# Surrogate-model predictions for real and hypothetical materials

Calculations on the point defect Sn_{i} in ordered SnTe0.0625S1.9375 (space group R3m) (growth conditions giving the lowest defect formation energy) with ML-r²SCAN+rVV10 with HSE06 band edges (remark: further charges may be stable) yield an E_form (EF at midgap) of -0.67 eV.
With ML-r²SCAN with HSE06 band edges, we obtain for the point defect Fe_{i} in Pb4Fe3O8Cl (space group P4/mbm) (growth conditions giving the lowest defect formation energy) (remark: further charges may be stable) an E_form (EF at midgap) of 2.28 eV.
Calculations on the point defect Mg_{Sc} in scandium nitride (ScN) (space group Fm-3m) (growth conditions giving the lowest defect formation energy) with ML-r²SCAN with HSE06 band edges (remark: further charges may be stable) yield an E_form (EF at midgap) of 0.69 eV.
Calculations on Ba on K's site in K3Sb (space group Fm-3m) (in the growth that favours it most) with ML-r²SCAN+rVV10 with HSE06 band edges (remark: further charges may be stable) yield an E_form (EF at midgap) of -0.17 eV.
Calculations on the point defect v_{Ra} in Ra3Ac3Np3V2O20 (space group R-3m) (growth conditions giving the lowest defect formation energy) with ML-r²SCAN with HSE06 band edges (remark: further charges may be stable) yield an E_form (EF at midgap) of 1.63 eV.
Calculations on S on N's site in ScAl7N8 (space group Cm) (in the growth that favours it most) with ML-r²SCAN with HSE06 band edges (remark: further charges may be stable) yield an E_form (EF at midgap) of 0.86 eV.
Calculations on F on Se's site in AgIn3P2Se2 (space group P-4m2) (in the growth that favours it most) with ML-r²SCAN+rVV10 with HSE06 band edges (remark: further charges may be stable) yield an E_form (EF at midgap) of 1.13 eV.
With ML-r²SCAN+rVV10 with HSE06 band edges, we obtain for the point defect P_{S} in hafnium sulfide (HfS3) (space group Cmcm) (growth conditions giving the lowest defect formation energy) (remark: further charges may be stable) an E_form (EF at midgap) of 2.03 eV.
Calculations on the point defect S_{K} in potassium nickel zirconium sulfide (K2Ni2ZrS4) (space group P-1) (growth conditions giving the lowest defect formation energy) with ML-r²SCAN with HSE06 band edges (remark: further charges may be stable) yield an E_form (EF at midgap) of 1.40 eV.
Calculations on the point defect Ba_{K} in KAsTeO6 (space group P312) (growth conditions giving the lowest defect formation energy) with ML-r²SCAN with HSE06 band edges (remark: further charges may be stable) yield an E_form (EF at midgap) of -0.34 eV.
With ML-r²SCAN with HSE06 band edges, we obtain for the point defect Al_{Ge} in Ba2ZnGe2O7 (space group P-42_1m) (growth conditions giving the lowest defect formation energy) (remark: further charges may be stable) an E_form (EF at midgap) of 0.63 eV.
With ML-r²SCAN with HSE06 band edges, we obtain for the point defect Mg_{Al} in ordered Ga0.5Al0.5N (space group Pmc2_1) (growth conditions giving the lowest defect formation energy) (remark: further charges may be stable) an E_form (EF at midgap) of 0.70 eV.
With ML-r²SCAN with HSE06 band edges, we obtain for interstitial Ca in Ca2MoTc2O12 (space group C2/c) (in the growth that favours it most) (remark: further charges may be stable) an E_form (EF at midgap) of 0.74 eV.
Calculations on the point defect Cd_{P} in InCd2PS4 (space group I-42m) (growth conditions giving the lowest defect formation energy) with ML-r²SCAN with HSE06 band edges (remark: further charges may be stable) yield an E_form (EF at midgap) of 1.41 eV.
With ML-r²SCAN+rVV10 with HSE06 band edges, we obtain for As on P's site in AgP15 (space group P-1) (in the growth that favours it most) (remark: further charges may be stable) an E_form (EF at midgap) of -0.09 eV.
Calculations on Hf on Cs's site in CsHf2(VO4)3 (space group R-3c) (in the growth that favours it most) with ML-r²SCAN with HSE06 band edges (remark: further charges may be stable) yield an E_form (EF at midgap) of 1.97 eV.
With ML-r²SCAN+rVV10 with HSE06 band edges, we obtain for the point defect Sn_{As} in Sr3Ca8As6P6 (space group P-31c) (growth conditions giving the lowest defect formation energy) (remark: further charges may be stable) an E_form (EF at midgap) of 1.17 eV.
With ML-r²SCAN with HSE06 band edges, we obtain for interstitial H in Ba(AsF6)F (space group P-1) (in the growth that favours it most) (remark: further charges may be stable) an E_form (EF at midgap) of 0.38 eV.
Calculations on the point defect H_{i} in NdPoI (space group Pmmn) with an ML model of the study of a defect (r²SCAN+rVV10, against HSE06's band edges, with one trapped carrier's self-interaction removed) (remark: further charges may be stable) yield a ΔEf of the defect at midgap under optimal growth conditions for its formation of 1.48 eV.
With ML-r²SCAN with HSE06 band edges, we obtain for the point defect N_{Se} in yttrium scandium selenide (YSc3Se6) (space group P2_1/m) (growth conditions giving the lowest defect formation energy) (remark: further charges may be stable) an E_form (EF at midgap) of 1.30 eV.
Calculations on the point defect As_{Se} in sodium lanthanum selenide (NaLaSe2) (space group C2/m) with an ML model of the study of a defect (r²SCAN+rVV10, against HSE06's band edges, with one trapped carrier's self-interaction removed) (remark: further charges may be stable) yield a ΔEf of the defect at midgap under optimal growth conditions for its formation of 0.98 eV.
Calculations on S on N's site in LiBeN (space group P21/c) (in the growth that favours it most) with ML-r²SCAN with HSE06 band edges (remark: further charges may be stable) yield an E_form (EF at midgap) of 1.95 eV.
Calculations on the point defect V_{Se} in potassium chromium selenide (KCrSe2) (space group R-3m) (growth conditions giving the lowest defect formation energy) with ML-r²SCAN+rVV10 with HSE06 band edges (remark: further charges may be stable) yield an E_form (EF at midgap) of 1.49 eV.
With ML-r²SCAN+rVV10 with HSE06 band edges, we obtain for the point defect P_{Se} in Ag2CdSiSe3S (space group Cm) (growth conditions giving the lowest defect formation energy) (remark: further charges may be stable) an E_form (EF at midgap) of 0.93 eV.